Machine-learning estimates, not calculations

Crystal & Theory & Remark & Ideal work of separation [J/m^2] \\
\hline
Im-3m V(100) on R-3m RbLuS2(0001) & ML-predicted r²SCAN+rVV10 & this method failed a lab check: work of separation & 0.3 \\
I4/mcm CoSn2(100) on Pm-3m TbMg(100) & ML-predicted r²SCAN+rVV10 & - & 2.6 \\
trigonal TiSe₂(0001) on trigonal Ge₂Sb₂Te₅(0001) & ML-predicted r²SCAN+rVV10 & this method failed a lab check: work of separation & 0.3 \\
hexagonal PbI₂(0001) on hexagonal Sc₂O₂S(0001) & ML-predicted r²SCAN+rVV10 & - & 0.2 \\
tetragonal MoSi₂(001) on bcc Na(110) & ML-predicted r²SCAN+rVV10 & - & 1.5 \\
rhombohedral LaCuO₂(011̄2) on cubic SrTiO₃(100) & ML-predicted r²SCAN+rVV10 & - & 1.6 \\
Fm-3m LuN(100) on Pm-3m SrTiO3(110) & ML-predicted r²SCAN+rVV10 & - & 1.3 \\
fcc Ni(110) on cubic BaSnO₃(110) & ML-predicted r²SCAN+rVV10 & this method failed a lab check: work of separation & 2.2 \\
β-Ta₂N(101̄0) on tetragonal Nb₅Si₃(100) & ML-predicted r²SCAN+rVV10 & - & 4.6 \\
Pm-3m ScPd3(110) on P42/mnm SnO2(100) & ML-predicted r²SCAN+rVV10 & this method failed a lab check: work of separation & 2.2 \\
orthorhombic Cr₃C₂(001) on perovskite CaSnO₃(010) & ML-predicted r²SCAN+rVV10 & this method failed a lab check: work of separation & 3 \\
cubic LaTe(100) on hexagonal Nb₄AlC₃(0001) & ML-predicted r²SCAN+rVV10 & - & 1.9 \\